Q: What does ML-r2SCAN meta-GGA give for Ba₂Ca₃Y₂ [C2/m, monoclinic]?
A: The G is 8.9 GPa.

Task: estimate the ML-HSE06 hybrid DFT result for MgBe₇Sn₈As₁₂P₄ [C2, monoclinic].
Answer: ion-clamped dielectric constant 10.4

Q: What does ML-r2SCAN meta-GGA give for a (010)-oriented Sc₂Hf₂CoSi₃ surface [Cmcm, orthorhombic]?
A: The work function is 3.14 eV.

Q: What does ML-r2SCAN meta-GGA give for a largely disordered AuTl electrode on amorphous Al₂O₃, with 7 O/nm² at the interface (remark: a learned potential made the glass; this method failed a lab check)?
A: The effective work function (EWF) is 5.63 eV.

Task: estimate the ML-r2SCAN meta-GGA result for HfB2 on Ga2AsP(110).
Answer: interface energy 1.70 J/m2

Task: estimate the ML-r2SCAN+rVV10 with HSE06 band edges result for the Br_S defect in PdThS₃ [Pnma, orthorhombic] (Δμ at the growth limit of lowest defect ΔHf) (remark: further charges may be stable).
Answer: formation energy with the Fermi level at midgap 0.49 eV

Q: What does ML-r2SCAN meta-GGA give for glassy Ga₂O₃-ZnO-SnO₂ (44.1 mol% ZnO and 8.8 mol% SnO₂, balance Ga₂O₃) (remark: a learned potential made the glass)?
A: The low-frequency dielectric constant is 12.0.

Q: What does ML-r2SCAN meta-GGA give for Pa₂Mg₄Ca₃ [C2/m, monoclinic]?
A: The plasma frequency ωp is 2.06 eV.

Q: What does ML-r2SCAN meta-GGA give for LaNiPtGe₂ [I4̄m2, tetragonal]?
A: The G is 40.9 GPa.

Q: What does ML-r2SCAN+rVV10 give for Ce(111) deposited on zircon-structured YPO₄(100) (remark: this method failed a lab check)?
A: The work of separation is 1.07 J/m2.

Task: estimate the ML-r2SCAN meta-GGA result for MgRu₂IrB [P4/mmm, tetragonal].
Answer: heat of formation -0.19 eV/atom

Task: estimate the ML-DFT (PBEsol) result for CePdHg [Fmmm, orthorhombic].
Answer: electron-phonon resistivity at 300 K 65 μΩ-cm

Task: estimate the ML-r2SCAN meta-GGA result for a (010)-oriented FeNiO₄ surface [Cmmm, orthorhombic].
Answer: surface energy γ 0.64 J/m2

Task: estimate the ML-r2SCAN meta-GGA result for LaReN₂ [P4/mmm, tetragonal].
Answer: heat of formation -0.86 eV/atom

Task: estimate the ML-r2SCAN meta-GGA result for Sr2GeSi [Amm2].
Answer: estimated band gap 0.00 eV

Task: estimate the ML-r2SCAN meta-GGA result for Mo at infinite dilution in beta-W.
Answer: E_sol relative to the pure solute element 0.04 eV